A fitted model's guesses for real and hypothetical materials (not first-principles results).

Calculations on an IrGa contact to silicon(111), with Hf segregation with ML-DFT-r2SCAN yield a γ_int of -0.37 J/m^2. Calculations on a NbSn2 contact to AlGaN2(000-1) with ML-DFT-r2SCAN yield a γ_int of 1.64 J/m^2. Calculations on an AuPb2 contact to silicon(110) with ML-DFT-r2SCAN yield a γ_int of 0.78 J/m^2. Calculations on a Sn4As3 contact to gallium nitride (000-1) with ML-DFT-r2SCAN yield a γ_int of 1.33 J/m^2. With ML-DFT-r2SCAN, we obtain for Ti3Sb on AlGaN2(0001) a γ_int of -1.06 J/m^2. With ML-DFT-r2SCAN, we obtain for an Ir2Si contact to O-terminated diamond(110) a γ_int of 0.18 J/m^2. Calculations on a ruthenium dioxide contact to cadmium sulfide (10-10) with ML-DFT-r2SCAN yield a γ_int of 0.41 J/m^2. With ML-DFT-r2SCAN, we obtain for a tungsten carbide contact to zinc sulfide (110) a γ_int of 2.45 J/m^2. Calculations on an YRh5 contact to gallium nitride (10-10) with ML-DFT-r2SCAN yield a γ_int of 0.53 J/m^2. Calculations on an Y2Au contact to diamond(111) with ML-DFT-r2SCAN yield a γ_int of 2.61 J/m^2. Calculations on a magnesium contact to c-BN(001) with ML-DFT-r2SCAN yield a γ_int of 2.93 J/m^2. Calculations on an YCu5 contact to gallium antimonide (110) with ML-DFT-r2SCAN yield a γ_int of 0.25 J/m^2. With ML-DFT-r2SCAN, we obtain for a magnesium contact to H-terminated diamond(110) a γ_int of -0.16 J/m^2. With ML-DFT-r2SCAN, we obtain for an YZn contact to β-Ga2O3(010) a γ_int of -3.01 J/m^2. Calculations on PdZn on BP(001) with ML-DFT-r2SCAN yield a γ_int of 1.23 J/m^2. With ML-DFT-r2SCAN, we obtain for a La2Sb contact to zinc sulfide (001) a γ_int of -2.05 J/m^2. With ML-DFT-r2SCAN, we obtain for an erbium contact to AlGaN2(0001) a γ_int of -2.28 J/m^2. With ML-DFT-r2SCAN, we obtain for a lanthanum disilicide contact to zinc sulfide (110) a γ_int of -0.65 J/m^2. Calculations on Zr2Pd on BAs(001) with ML-DFT-r2SCAN yield a γ_int of -0.01 J/m^2. With ML-DFT-r2SCAN, we obtain for a palladium monogermanide contact to InGaP2(001) a γ_int of 0.76 J/m^2. With ML-DFT-r2SCAN, we obtain for an yttrium monosilicide contact to zinc sulfide (001) a γ_int of -1.17 J/m^2. Calculations on a HfW2 contact to zinc oxide (000-1) with ML-DFT-r2SCAN yield a γ_int of -3.81 J/m^2. Calculations on a ScCu contact to aluminum nitride (0001) with ML-DFT-r2SCAN yield a γ_int of 1.18 J/m^2. Calculations on a TaRh3 contact to InGaP2(110) with ML-DFT-r2SCAN yield a γ_int of 0.30 J/m^2. Calculations on a Pd2Ge contact to diamond(110) with ML-DFT-r2SCAN yield a γ_int of 4.79 J/m^2. Calculations on a cobalt aluminide contact to gallium nitride (10-10) with ML-DFT-r2SCAN yield a γ_int of 1.78 J/m^2. With ML-DFT-r2SCAN, we obtain for a hafnium diboride contact to β-Ga2O3(001) a γ_int of -0.30 J/m^2. With ML-DFT-r2SCAN, we obtain for PtGe2 on AlGaN2(10-10) a γ_int of 1.62 J/m^2. Calculations on YZn3 on GaAs(110) with ML-DFT-r2SCAN yield a γ_int of 0.06 J/m^2. With ML-DFT-r2SCAN, we obtain for IrSn on AlAs(001) a γ_int of 0.83 J/m^2. With ML-DFT-r2SCAN, we obtain for an ErAu2 contact to zinc telluride (001) a γ_int of 0.18 J/m^2. With ML-DFT-r2SCAN, we obtain for a scandium diboride contact to gallium phosphide (001) a γ_int of 0.73 J/m^2.